| Compound | Functional | Remark | φBn [eV] |
|---|---|---|---|
| nickel disilicide (111) contact to monolayer arsenene | ML-r2SCAN+rVV10 with HSE06 band edges | this method failed a lab check | 0.75 |
| vanadium ditelluride contact to monolayer α-In2Se3 (tetrahedral indium down) | ML-r2SCAN+rVV10 with HSE06 band edges | this method failed a lab check | 0.87 |
| iron(100) contact to monolayer MoSi2N4 | ML-r2SCAN+rVV10 with HSE06 band edges | this method failed a lab check | -0.09 |
| monolayer MoS2 on HfN(100) | ML-r2SCAN+rVV10 with HSE06 band edges | this method failed a lab check | 0.32 |
| monolayer MoSi2N4 on Co(0001) | ML-r2SCAN+rVV10 with HSE06 band edges | this method failed a lab check | 0.40 |
| monolayer PtSe2 on TiN(100) | ML-r2SCAN+rVV10 with HSE06 band edges | this method failed a lab check | 0.49 |
| 1T-TaSe2 contact to monolayer platinum diselenide | ML-r2SCAN+rVV10 with HSE06 band edges | this method failed a lab check | 0.86 |
| nickel(111) contact to monolayer palladium diselenide | ML-r2SCAN+rVV10 with HSE06 band edges | this method failed a lab check | 1.03 |
| vanadium ditelluride contact to monolayer zirconium triselenide | ML-r2SCAN+rVV10 with HSE06 band edges | this method failed a lab check | 0.42 |
| monolayer SnO on ZrC(100) | ML-r2SCAN+rVV10 with HSE06 band edges | this method failed a lab check | 1.81 |
| monolayer HfSe2 on Ir(100) | ML-r2SCAN+rVV10 with HSE06 band edges | this method failed a lab check | 0.46 |
| monolayer MoSi2N4 on IrTe2 | ML-r2SCAN+rVV10 with HSE06 band edges | this method failed a lab check | 1.37 |
| tin(101) contact to monolayer WSSe (S side down) | ML-r2SCAN+rVV10 with HSE06 band edges | this method failed a lab check | 0.53 |
| silver(100) contact to monolayer zirconium disulfide | ML-r2SCAN+rVV10 with HSE06 band edges | this method failed a lab check | 0.31 |
| nickel disilicide (110) contact to monolayer tungsten diselenide | ML-r2SCAN+rVV10 with HSE06 band edges | this method failed a lab check | 1.22 |
| monolayer ZrS3 on Ti2CCl2 | ML-r2SCAN+rVV10 with HSE06 band edges | this method failed a lab check | 0.23 |